Rough figures, taken from calculations and perturbed at random

| Compound | Symmetry | System | Functional | Remark | Result |
|---|---|---|---|---|---|
| 4H-SiC | - | Ge replacing a Si atom beside Be on the Si site | approximate HSE06 | - | stabilization energy of the pair in Be_Si(0) + Ge_Si(0) → Be_Si–Ge_Si(0) -0.24 eV |
| Si3N4 | P63/m | interstitial P diffusion, β-phase, charge +1 | approximate r2SCAN | - | kinetic barrier to long-range diffusion (along [0 0 1]) 0.21 eV |
| zinc-blende BAs | - | As_B-V_B pair | approximate HSE06 | - | binding energy (positive if they attract) (As_B(+1) + v_B(-1) → As_B–v_B(0)) 2.27 eV |
| HfZrO4 | Pc | nearest-neighbour pair of one F atom in place of a host O atom and the F-on-O substitution, an ordered alloy | approximate HSE06 | - | binding energy with the Fermi level at mid-gap 0.11 eV |
| alpha-Al2O3 | R-3c | substitutional Ca on the Al site immediately neighbouring Mg occupying one Al site | approximate HSE06 | - | energy released by the reaction Ca_Al(0) + Mg_Al(-1) → Ca_Al–Mg_Al(-1) 0.26 eV |
| α-SnO | - | single Sn vacancy next to the F-on-O substitution | approximate HSE06 | - | pair binding energy at total charge -1 0.62 eV |
| wurtzite GaN | P63mc | carbon at a nitrogen site | approximate HSE06 | the host may rearrange around C_N(+3) | transition level above valence band (+3/+1) 0.26 eV |
| wurtzite ZnO | - | single Li atom replacing Zn in the first coordination shell of a vacancy left by a missing Zn atom | approximate HSE06 | - | ε(0/-1) above the valence band maximum 0.88 eV |
| Cu2O | Pn-3m | Cl_O substitution paired with substitutional N on the O sublattice | approximate HSE06 | Cl_O–N_O(-1) has rearranged away from the named sites; Cl_O–N_O can rearrange into a lower defect; the host may rearrange around Cl_O(-1) | binding energy evaluated at the conduction band's bottom -0.14 eV |
| h-BN | P63/mmc | B_N-Mg_B complex | approximate HSE06 | B_N(+1) may not be converged | binding energy (positive if they attract) (B_N(+1) + Mg_B(+1) → B_N–Mg_B(+2)) 6.55 eV |
| wurtzite AlN | P63mc | Si on Al's site next to Zr on Al's site | approximate HSE06 | - | binding energy (positive if they attract) (Fermi level at mid-gap) -0.48 eV |
| diamond-cubic Ge | Fd-3m | Si_Ge-Si_Ge pair | approximate HSE06 | - | binding energy for all-neutral constituents -0.02 eV |
| monoclinic ZrO2 | - | substitutional Cl on the O sublattice next to a H_i interstitial | approximate HSE06 | - | binding energy (positive if they attract) (Fermi level at the conduction band's bottom) 0.44 eV |
| monoclinic HfO2 | P21/c | Ca_Hf-Cu_i complex | approximate HSE06 | - | binding energy of the -1 complex 1.09 eV |
| bulk 2H-WS2 | - | +1 state of interstitially diffusing Co, unpaired electrons: 2 | approximate r2SCAN | - | kinetic barrier to long-range diffusion (within the (0 0 1) plane) 0.41 eV |
| Ga2O3 | C2/m | Mo migration by the interstitial mechanism, β-phase, charge +4, unpaired electrons: 2 | approximate r2SCAN | r2SCAN's barrier changed by +0.31 eV from the smaller supercell to the larger, so it may not be converged in the cell's size; In r2SCAN a form with the displaced host atom further from the guest, or the host further rearranged, lies up to 0.3 eV below the lowest compact form | hopping barrier for long-range diffusion (along [0 0 1]) 1.43 eV |